At the ML-r2SCAN level, amorphous Zr47Al41Si12 oxynitride with 50% N (remark: a learned potential made the glass) shows a static dielectric constant of 18.3.
At the ML-r2SCAN level, 69.3SiO2–19.6P2O5–11.1B2O3 glass (mol%) (remark: a learned potential made the glass) shows a static dielectric constant of 4.09.
According to ML-r2SCAN, 50Al2O3–26P2O5–24Ta2O5 glass (mol%) (remark: a learned potential made the glass) has a static dielectric constant of 7.8.
According to ML-r2SCAN, Hf0.54Y0.38Al0.08O1.138N0.421 glass (remark: a learned potential made the glass) has a static dielectric constant of 20.5.
According to ML-r2SCAN, Zr0.67Si0.33O1.769N0.154 glass (remark: a learned potential made the glass) has a static dielectric constant of 16.0.
At the ML-r2SCAN level, Si56H44 glass (ρ = 2.145 g/cm³) (remark: a learned potential made the glass) shows a static dielectric constant of 12.0.
At the ML-r2SCAN level, 67.1SiO2–14.6La2O3–7.3Al2O3–11ZrO2 glass (mol%) (remark: a learned potential made the glass) shows a static dielectric constant of 10.0.
At the ML-r2SCAN level, 56.4SnO2–22.7Ta2O5–13.5HfO2–7.4SiO2 glass (mol%) (remark: a learned potential made the glass) shows a static dielectric constant of 15.2.
At the ML-r2SCAN level, amorphous Si55La30Hf15 oxide (remark: a learned potential made the glass) shows a static dielectric constant of 11.3.
At the ML-r2SCAN level, 67.2Al2O3–19HfO2–5.2Y2O3–8.6ZrO2 glass (mol%) (remark: a learned potential made the glass) shows a static dielectric constant of 11.0.
At the ML-r2SCAN level, 88.9ZrO2–11.1Y2O3 glass (mol%) (remark: a learned potential made the glass) shows a static dielectric constant of 23.0.
According to ML-r2SCAN, 59.8ZnO–25.3SiO2–9.2Ga2O3–5.7La2O3 glass (mol%) (remark: a learned potential made the glass) has a static dielectric constant of 11.7.